We used a machine-learned model to estimate what the named method would give for every value below; these are not calculations or measurements. Some random noise has been added.

For the dopant segregation energy (best interface site relative to the semiconductor interior, negative if the interface is preferred) of hydrogen at an interstitial site at the plane of contact between CoSi and SiGe (100) (remark: an idealized interface), estimated r²SCAN yields about -1.4 eV.
With the estimated r²SCAN functional, the interface segregation energy (lowest-energy interface site minus semiconductor bulk site) for interstitial gold at an interface site in the Ni4B3 (relaxed from COD 1510942)/Si (100) stack (remark: an idealized interface) works out to about -2.6 eV.
The predicted segregation energy per atom (most stable interface position minus a position inside the semiconductor) for the VGe2/Si (110) heterointerface hosting interstitial ruthenium (remark: an idealized interface), using estimated r²SCAN, is -2.1 eV.
Estimated r²SCAN predicts the segregation energy (negative when the best interface site is more stable than a site inside the semiconductor) for a single nitrogen atom replacing Si in the interfacial region of V5Si3/SiGe (100) (remark: an idealized interface) to be -4.2 eV.
Turning to an interface between WB and Si (100) containing aluminum at an interstitial site (remark: an idealized interface), the estimated r²SCAN interfacial segregation energy (energy at the preferred interface site, taking the semiconductor interior as zero) amounts to -2.60 eV.
Going by estimated r²SCAN, the interface segregation energy (lowest-energy interface site minus semiconductor bulk site) for an interface between Hf and Si (110) containing carbon on a host lattice site (remark: an idealized interface) should be about -0.4 eV.
Going by estimated r²SCAN, the bulk-to-interface segregation energy for indium substituting for Si at the YPt2/Si (110) interface (remark: an idealized interface) should be -1.6 eV.
Method: estimated r²SCAN; property: interfacial dopant segregation energy; structure: a single lithium interstitial located at the Ge (110)/V3Si (A15) boundary (remark: an idealized interface); value: -0.93 eV.
System: one sulfur atom in place of a host Si atom placed at the RhGa-on-Si (100) interface (remark: an idealized interface); functional: estimated r²SCAN; interfacial segregation energy: -2.5 eV.
Our estimated r²SCAN estimate of the energy of segregation (dopant at the optimal interface site minus dopant in the semiconductor) for an interstitial gold atom at the interface of Ge (100) with an overlayer of a-La2O3 (remark: an idealized interface; a learned potential made the glass) is about -2.2 eV.
For the dopant segregation energy (best interface site relative to the semiconductor interior, negative if the interface is preferred) of a single fluorine interstitial at an interface site in the ReSi/Si (111) stack (remark: an idealized interface), estimated r²SCAN yields -2.0 eV.
Our estimated r²SCAN estimate of the interface segregation energy for phosphorus substituting for Si at the plane of contact between Zr3Cu4Si2 and Si (110) (remark: an idealized interface) is -1.5 eV.
Note on phosphorus substituting for Si at the interface between ScZn12 (relaxed from COD 1527690) and Si (111) (remark: an idealized interface): interfacial segregation energy (energy at the preferred interface site, taking the semiconductor interior as zero) with estimated r²SCAN is -0.7 eV.
Density functional theory with estimated r²SCAN puts the segregation energy (final minus initial energy as the dopant leaves the semiconductor interior for the best interface site) for the a-SiO2/Ge (100) interface with the sulfur-on-Ge substitution (remark: an idealized interface; a learned potential made the glass) at -1.26 eV.
